- tetragonal Co$_2$Pt$_3$Rh$_3$ [P4/mbm], Pt–Co exchange defect, charge: 0: ML-r²SCAN formation energy of a close antisite pair 0.16 eV
- orthorhombic Au$_3$BaCd$_2$ [Pnma], Au–Ba exchange defect, charge: 0: ML-r²SCAN formation energy of a close antisite pair 2.22 eV
- cubic AgNi$_2$S$_4$ [Fd$\bar{3}$m], Ag–Ni exchange defect, charge: 0: ML-r²SCAN formation energy of a close antisite pair 0.86 eV
- monoclinic GeSiY [C2/c], Ge–Si exchange defect, charge: 0: ML-r²SCAN formation energy of a close antisite pair 0.01 eV